Rough figures, taken from calculations and perturbed at random.

The pair binding energy ((Si(Hf)–Oᵢ)[0] formed from Si(Hf)[0] + Oᵢ[0], energy released on pairing) for Si on Hf's site next to interstitial O in HfZrO4 (Pc, an ordered alloy), according to approximate PBE0, is 0.84 eV.
[approximate hybrid DFT (HSE06)] The pair binding energy ((Zr(In)–Fᵢ)[+] formed from Zr(In)[+] + Fᵢ[0], energy released on pairing) for the Zr-F pair (Zr(In)–Fᵢ) in bixbyite In₂O₃ (No. 206) (remark: F_i can rearrange into a lower defect) is about 0.8 eV.
Within the approximate DFT (r2SCAN) approximation, the trap level E_t − E_v (+/-) for the Mg-H pair (Mg(Ti)–Hᵢ) in anatase TiO₂ (remark: the host may rearrange around Mg_Ti–H_i(+1)) takes the value 0.4 eV.
With exchange and correlation described by approximate DFT (r2SCAN), the E_bind of the vacancy-impurity complex (attractive if > 0) for Nb-vacancy-assisted migration of Nb-site Mo in bcc Nb is 0.12 eV.
For reference, the approximate DFT (r2SCAN) pair binding energy ((Li(Al)–Li(Al))[0] formed from Li(Al)[0] + Li(Al)[0], energy released on pairing) for Li on Al's site next to Li on Al's site in wurtzite AlN (P63mc) (remark: the host may rearrange around Li_Al–Li_Al(0); Li_Al–Li_Al can rearrange into a lower defect) is about 0.39 eV.
Approximate HSE06 + SOC predicts the conduction band offset (second layer relative to the first layer) for the GaP/AlₓGa₁₋ₓAs (x = 0.8125) heterojunction grown on Al₀.₉₃₇₅Ga₀.₀₆₂₅P(001) to be about -0.24 eV.
Our approximate DFT (r2SCAN) estimate of the maximum saddle-point energy of jumps in which the solute moves for O-vacancy-assisted migration of O-site C in tetragonal SnO (q=0) is 0.63 eV.
Estimated barrier to migration along, but not necessarily only along, [2 1 0] for Si-vacancy-assisted migration of Si-site Ge in 4H-SiC (q=0, unpaired electrons: 2) (approximate hybrid DFT (HSE06)): 5.23 eV.
Using approximate DFT (r2SCAN), we find that the E(d = 4.31 Å) − E(nearest pair) for q = 0 (lowest found) for the F-Y pair (F(O)–Y(Zr)) in monoclinic ZrO₂ is 0.3 eV.
For Si₀.₅Ge₀.₅ contacted by amorphous Ti₀.₅₀(Si,Ge)0.50 (wide sample 3) with S in place of Ge at site 5 of plane 4 (neighboring atoms: 1 Ge, 3 Si), the segregation energy with respect to a bulk site expected from approximate r2SCAN (Ansatz, unrelaxed) is -0.72 eV.
The table lists the approximate r2SCAN (VASP, relaxed) ΔΦ_Bn for B substituting for Si on the film side of the a-Ti₀.₅₀(Si,Ge)0.50/Si₀.₅Ge₀.₅ contact (site 2, coordinated to 2 Ti, 3 Ge and 2 Si, sample 1) as about 0.09 eV.
The short answer is that the approximate hybrid DFT (HSE06) trap depth E_c − E_t (+/0) for an O vacancy (V(O)) in ordered Hf₀.₅Zr₀.₅O₂ (No. 7, ordered alloy phase) is 1.7 eV.
In approximate hybrid DFT (HSE06), the pair binding energy (neutral defects, energy released on pairing) associated with the Sn-Zn pair (Sn(Ga)–Zn(Ga)) in InGaZnO₄ (No. 10, ordered alloy phase) is 3.0 eV.
Here the trap level E_t − E_v (+/0) for Mg on Si's site next to P on Si's site in β-Si3N4 (P63/m) is given by approximate hybrid DFT (HSE06) as 0.5 eV.
If approximate DFT (r2SCAN) is used for the Ru (101̄1) GB + 2 C (interstitial, sites 1 and 3), the resulting ΔE_seg per defect is -0.6 eV.
The table lists the approximate hybrid DFT (HSE06) pair binding energy ((Ga(Hf)–Ta(Hf))[2+] formed from Ga(Hf)[+] + Ta(Hf)[+], energy released on pairing) for the Ga-Ta pair (Ga(Hf)–Ta(Hf)) in ordered Hf₀.₅Zr₀.₅O₂ (No. 7, ordered alloy phase) (remark: the host may rearrange around Ga_Hf–Ta_Hf(+2); the host may rearrange around Ga_Hf(+1)) as about 0.04 eV.
